Estimates, from a fitted model

Columns: ML-estimated mean atomic volume [Å³]; ML-estimated highest optical mode frequency [cm⁻¹]
Ba5B2P6 = 29.0 921
As2Cu2C12O7 = 15.84 2020
La3TaO7 = 14.93 810
KMg4Sb3O12 = 11.98 801
RbLaZnSe3 = 30.3 229
TbOs2Ge2 = 17.58 291
NaAs3Te2O12 = 13.95 930
CH6O2Cs5SeF5 = 18.88 2411
Li3P11 = 19.27 549
Nb2Pb2CoHO9 = 12.68 1392
SrNaB5O9 = 11.26 1550
TmTlS3 = 24.7 366
Ba13Ge10H12O34F10 = 14.21 1800
Cs2MnBi2Te5 = 38.4 154
Sm4O3N2 = 16.12 544
YNiGe5 = 18.17 267
TbWAl2 = 18.80 364
Cs2RbLaB2O6 = 18.19 1293
Sr3Ru2I2O7 = 17.52 710
Co(MoSe2)2 = 18.22 305
SrZn2Eu(AsO4)3 = 13.31 933
SrMgYb2O5 = 12.90 680
TbMnF6 = 13.57 645
KRbO = 22.8 254
K2AgClO5 = 16.30 954
TaAg3Se4 = 27.7 261
YSi2Au2 = 18.05 420
Ba7Sc2S6F8 (C2/m) = 22.1 406
DyZr6Eu6 = 32.2 165
Cs2NiSe2 = 35.5 300
Cu3P4H20C4N2O12 = 9.04 3157
LiPdF5 = 11.79 630